Estimates for ideal, clean interfaces

cubic YB6(111) on top of cubic BaF2(111)
functional: ML-estimated r2SCAN+rVV10
remark: this method failed a lab check: work of separation
work of separation: 0.72 J/m²

cubic BaZrO3(100) on top of cubic CsPbBr3(100)
functional: ML-estimated r2SCAN+rVV10
work of separation: 1.04 J/m²

hexagonal Be(10-11) on top of tetragonal CoPt(100)
functional: ML-estimated r2SCAN+rVV10
work of separation: 4.53 J/m²

P-3m1 PdTe2(0001) on Cmcm BaZnOS(110)
functional: ML-estimated r2SCAN+rVV10
remark: this method failed a lab check: work of separation
work of separation: 0.6 J/m²

orthorhombic Bi2O2S(021) on top of rhombohedral NaInSe2(01-12)
functional: ML-estimated r2SCAN+rVV10
work of separation: 0.43 J/m²

rhombohedral CsICl2(10-11) on top of GaSe(0001) (P63/mmc)
functional: ML-estimated r2SCAN+rVV10
work of separation: 0.21 J/m²

TiAl(101) in contact with MoN(10−10)
functional: ML-estimated r2SCAN+rVV10
remark: this method has passed no lab check, and failed one on pairs that react
work of separation: 3.42 J/m²

fcc Cu(100) on top of monoclinic Pt6Si5(001)
functional: ML-estimated r2SCAN+rVV10
work of separation: 3.25 J/m²